amorphous SiO₂–HfO₂ dielectric stack incorporating a layer of Ta–Po–O with cation fractions of 75% Ta and 25% Po
functional: ML-DFT (r2SCAN)
remark: a learned potential made the glass; this method failed a lab check; the HfO2 is largely crystalline
threshold voltage shift ΔVth: -0.675 V

amorphous SiO₂–HfO₂ dielectric stack incorporating a layer of Gd–Ba–O with cation fractions of 75% Gd and 25% Ba
functional: ML-DFT (r2SCAN)
remark: a learned potential made the glass; this method failed a lab check; the HfO2 is largely crystalline
threshold voltage shift ΔVth: -0.748 V

amorphous SiO₂–HfO₂ dielectric stack incorporating a layer of Al–Tl–O with cation fractions of 75% Al and 25% Tl
functional: ML-DFT (r2SCAN)
remark: a learned potential made the glass; this method failed a lab check; the HfO2 is largely crystalline
threshold voltage shift ΔVth: -0.313 V

amorphous SiO₂/HfO₂ gate stack with ZrO_x dipole layer
functional: ML-DFT (r2SCAN)
remark: a learned potential made the glass; this method failed a lab check; the HfO2 is largely crystalline
threshold voltage shift ΔVth: -0.091 V

amorphous SiO₂–HfO₂ dielectric stack incorporating a layer of Cs–Mg–O with cation fractions of 75% Cs and 25% Mg
functional: ML-DFT (r2SCAN)
remark: a learned potential made the glass; this method failed a lab check; the HfO2 is largely crystalline
threshold voltage shift ΔVth: -1.871 V

amorphous SiO₂–HfO₂ dielectric stack incorporating a layer of Be–Rb–O with cation fractions of 75% Be and 25% Rb
functional: ML-DFT (r2SCAN)
remark: a learned potential made the glass; this method failed a lab check; the HfO2 is largely crystalline
threshold voltage shift ΔVth: -0.564 V

amorphous SiO2/HfO2 with an oxide layer of 50% Ba and 50% Ge
functional: ML-DFT (r2SCAN)
remark: a learned potential made the glass; this method failed a lab check; the HfO2 is largely crystalline
threshold voltage shift ΔVth: -0.804 V

amorphous SiO₂–HfO₂ dielectric stack incorporating a layer of Sr–Y–O with cation fractions of 50% Sr and 50% Y
functional: ML-DFT (r2SCAN)
remark: a learned potential made the glass; this method failed a lab check; the HfO2 is largely crystalline
threshold voltage shift ΔVth: -0.839 V